Learned estimates of DFT results for real and hypothetical materials.

* Ba2SeS [R-3m], N on S's site, in the growth that favours it most: ML-r2SCAN+rVV10 with HSE06 band edges (remark: further charges may be stable) energy of defect formation with the Fermi level at the gap centre 1.65 eV
* KH4F5 [I4_1/a, tetragonal], K-on-F antisite defect (K_F), in the growth that favours it most: ML-r2SCAN with HSE06 band edges (remark: further charges may be stable) energy of defect formation with the Fermi level at the gap centre 1.80 eV
* Mg2RuH4 [Cmcm, orthorhombic], H vacancy defect (Vac_H), in the growth that favours it most: ML-r2SCAN with HSE06 band edges (remark: further charges may be stable) energy of defect formation with the Fermi level at the gap centre 0.88 eV
* AlSbSe3 [Cmc2_1, orthorhombic], F substitutional on Se (F_Se), in the growth that favours it most: ML-r2SCAN with HSE06 band edges (remark: further charges may be stable) energy of defect formation with the Fermi level at the gap centre 1.27 eV
* LiScCr2O8 [I-4m2, tetragonal], Sc self-interstitial (Sc_i), in the growth that favours it most: ML-r2SCAN with HSE06 band edges (remark: further charges may be stable) energy of defect formation with the Fermi level at the gap centre 0.95 eV
* GeSnS4 [I-4, tetragonal], Ru substitutional on Sn (Ru_Sn): an ML model of the study of a defect (r2SCAN, against HSE06's band edges) (remark: further charges may be stable) E_form (mid-gap Fermi level, growth conditions favoring the defect) 2.12 eV
* Cd2Zn3SeS4 [P2_1/c, monoclinic], Br substitutional on Se (Br_Se), in the growth that favours it most: ML-r2SCAN with HSE06 band edges (remark: further charges may be stable) energy of defect formation with the Fermi level at the gap centre -0.04 eV
* Sr3Al4O9 [P-1, triclinic], O vacancy defect (Vac_O), in the growth that favours it most: ML-r2SCAN with HSE06 band edges (remark: further charges may be stable) energy of defect formation with the Fermi level at the gap centre -0.29 eV
* Cu2HgIn2S5 [Cm, monoclinic], Ni interstitial (Ni_i), in the growth that favours it most: ML-r2SCAN with HSE06 band edges (remark: further charges may be stable) energy of defect formation with the Fermi level at the gap centre 1.36 eV
* Ga2AlN3 [Cmc21], interstitial Na, in the growth that favours it most: ML-r2SCAN with HSE06 band edges (remark: further charges may be stable) energy of defect formation with the Fermi level at the gap centre 3.85 eV
* orthorhombic Al2Mo3O12, Be interstitial (Be_i): an ML model of the study of a defect (r2SCAN, against HSE06's band edges) (remark: further charges may be stable) E_form (mid-gap Fermi level, growth conditions favoring the defect) 1.16 eV
* Ta4Co5As5 [I-4, tetragonal], Po substitutional on As (Po_As), in the growth that favours it most: ML-r2SCAN with HSE06 band edges (remark: further charges may be stable) energy of defect formation with the Fermi level at the gap centre 0.85 eV
* Cs2KNaS2 [Ibam, orthorhombic], Cs-on-K antisite defect (Cs_K), in the growth that favours it most: ML-r2SCAN with HSE06 band edges (remark: further charges may be stable) energy of defect formation with the Fermi level at the gap centre 0.21 eV
* MgInAsSe [R3m], As on Se's site, in the growth that favours it most: ML-r2SCAN+rVV10 with HSE06 band edges (remark: further charges may be stable) energy of defect formation with the Fermi level at the gap centre 0.32 eV
* Bi2Hg3O6 [R-3c, rhombohedral], C substitutional on O (C_O), in the growth that favours it most: ML-r2SCAN with HSE06 band edges (remark: further charges may be stable) energy of defect formation with the Fermi level at the gap centre 6.30 eV
* Ge2Ti3O8 [C2/m, monoclinic], Cl substitutional on O (Cl_O): an ML model of the study of a defect (r2SCAN+rVV10, against HSE06's band edges) (remark: further charges may be stable) E_form (mid-gap Fermi level, growth conditions favoring the defect) 0.79 eV